Neural-network predictions (not calculations).

BePd on c-BN(001) was studied in ML-r²SCAN with HSE06 band edges (remark: this method failed a lab check), where its electron barrier equals 3.05 eV.

amorphous Nb-Ta-O (cation ratio Nb:Ta = 56:44) was studied in ML-r²SCAN+rVV10 (remark: a learned potential made the glass), where its Young's modulus equals 74 GPa.

Within ML-r²SCAN, Mn2Pd3Sb [P-6c2] is found to have a bulk modulus of 129 GPa.

amorphous silicon lead oxide (Si0.89Pb0.11O1.89) was studied in ML-r²SCAN with HSE06's shift (remark: a learned potential made the glass; this method failed a lab check), where its predicted Tauc gap equals 5.45 eV.

A F vacancy defect (VF) in rhombohedral FeOF [#148] was studied in ML-HSE (remark: further charges may be stable), where its transition level above valence band (0/-1) equals 3.45 eV.

Within ML-r²SCAN, a dilute Ge solute in Fe [P63/mmc] is found to have a heat of solution from its element of -0.34 eV.

The (010) surface of Sr24SnGe7O40 [Imm2] (from the bulk band edges) was studied in ML-HSE, where its ionization energy equals 4.35 eV.

hexagonal Nb3SbS6 [#182] was studied in ML-HSE, where its predicted band gap equals 0.00 eV.

Within ML-r²SCAN+rVV10 with HSE06 band edges, single-layer BiOI/NiSi2 (111) (remark: this method failed a lab check) is found to have an electron barrier of -0.25 eV.

Within ML-r²SCANh, orthorhombic Al5Bi5Te4Se2 [#25] is found to have an electronic permittivity of 9.0.

Within ML-r²SCAN, orthorhombic VNi4Co [#65] is found to have a formation energy of -0.10 eV/atom.

Within ML-r²SCAN with HSE06 band edges, H at an interstitial site (H_i) in tetragonal Hf3SiO8 [#121] (under the most favorable growth conditions for the defect) (remark: further charges may be stable) is found to have a formation energy with Fermi level in mid gap of 1.42 eV.

Within ML-r²SCAN+rVV10 with HSE06 band edges, P63/mmc LaSeF(0001) on I4/mmm CaO2(001), fit 2 is found to have a valence offset (film less substrate) of 1.91 eV.

triclinic Mo2Sn30Ge15Ga15Sb2 [#1] was studied in ML-r²SCAN, where its shear modulus equals 30.5 GPa.

Within ML-r²SCAN+rVV10, amorphous AlSiCaON (29.2 at.% Al, 7.2 at.% Si, 3.6 at.% Ca, 56.4 at.% O and 3.6 at.% N) (remark: a learned potential made the glass) is found to have a density of 2.97 g/cm³.

single-layer HfSe2/PdTe2 was studied in ML-r²SCAN+rVV10, where its unrelaxed work of separation equals 0.26 J/m².

Within ML-r²SCAN, NaInB2N2 [P63/mmc] is found to have a predicted band gap of 0.00 eV.

Within ML-r²SCAN, a monoclinic VPO5(010) slab [#12] is found to have an ionization energy of 8.33 eV.

Within ML-HSE, C8HCsN4O2 [P-1] is found to have an electronic permittivity of 2.98.

Within ML-r²SCAN+rVV10 with HSE06 band edges, TiN(001) on LaInO3(100) (orthorhombic perovskite structure) is found to have an electron barrier of 0.78 eV.

orthorhombic La3AgS6 [#36] was studied in ML-HSE, where its electronic permittivity equals 6.60.

Within ML-r²SCAN+U and HSE06, triclinic V5Po3O20 [#1] is found to have a static dielectric constant of 17.9.

HgS0.1875Te0.8125/In0.5625Al0.4375As on InAs(001) was studied in ML-HSE06+SOC (remark: this method failed a lab check), where its electron barrier from the first layer into the second equals 0.64 eV.

Within ML-r²SCAN+rVV10, triclinic C14H11CrNO2 [#2] is found to have a hole mass of 25.8 m_e.